Estimated by a model fitted to DFT

P6/mmm LaZn5(0001) on P21/c MoO2(100)
functional: estimated r2SCAN+rVV10
ideal work of separation: 1.9 J m-2

Fd-3m Ge(111) on P-3m1 Pd3P2S8(0001)
functional: estimated r2SCAN+rVV10
ideal work of separation: 0.4 J m-2

cubic Ag(110)/tetragonal Sr₂ZnN₂(110) stack
functional: estimated r2SCAN+rVV10
remark: this method failed a lab check: work of separation
ideal work of separation: 1.1 J m-2

I-4 Zr3Te(110) on Pm-3m NdHg(100)
functional: estimated r2SCAN+rVV10
ideal work of separation: 3 J m-2

tetragonal AgYTe₂(001)/SiO₂(001) (P4₁2₁2) stack
functional: estimated r2SCAN+rVV10
ideal work of separation: 1.6 J m-2

P21/m Ir4Si5(001) on F-43m SiC(110)
functional: estimated r2SCAN+rVV10
remark: this method failed a lab check: work of separation
ideal work of separation: 3.2 J m-2

tetragonal SrGa₄(112)/cubic NiAl(110) stack
functional: estimated r2SCAN+rVV10
ideal work of separation: 1.8 J m-2

cubic LaMg(110)/cubic BaSe(100) stack
functional: estimated r2SCAN+rVV10
remark: this method failed a lab check: work of separation
ideal work of separation: 0.6 J m-2

orthorhombic MoP₂(010)/orthorhombic GaO₂H(100) stack
functional: estimated r2SCAN+rVV10
remark: this method failed a lab check: work of separation
ideal work of separation: 0.2 J m-2

orthorhombic Ag₂SO₄(111)/cubic RbAu(110) stack
functional: estimated r2SCAN+rVV10
ideal work of separation: 1 J m-2

cubic MgAg(100)/orthorhombic PtGe₂(110) stack
functional: estimated r2SCAN+rVV10
ideal work of separation: 1.8 J m-2

hexagonal MgB₂(101̄1)/tetragonal Si₃Ge(112) [diamond structure (110)] stack
functional: estimated r2SCAN+rVV10
remark: this method failed a lab check: work of separation
ideal work of separation: 2.2 J m-2

orthorhombic SrRuO₃(100)/cubic Ag(110) stack
functional: estimated r2SCAN+rVV10
ideal work of separation: 1.3 J m-2

P63/mmc Tb(10-10) on P4/nmm WO3(001)
functional: estimated r2SCAN+rVV10
remark: this method failed a lab check: work of separation
ideal work of separation: 4.1 J m-2

Fm-3m Co2FeSi(110) on P-4m2 AlInAs2(001) [zincblende (100)]
functional: estimated r2SCAN+rVV10
remark: this method failed a lab check: work of separation
ideal work of separation: 1.7 J m-2

Pnma YF3(010) on R-3m RbDyO2(10-14)
functional: estimated r2SCAN+rVV10
ideal work of separation: 0.7 J m-2